Surrogate-model predictions

Q: What does ML-estimated HSE give for Co$_\text{i}$-Y$_\text{Hf}$ in m-hafnia (remark: shallow levels aren't counted)?
A: The transition level above valence band (+1/0) is 3.03 eV.

Task: estimate the surrogate HSE result for Mo$_\text{C}$-Ga$_\text{C}$ in 4H-silicon carbide (P6$_3$mc) (remark: shallow levels aren't counted).
Answer: transition level above valence band (+2/+1) 0.55 eV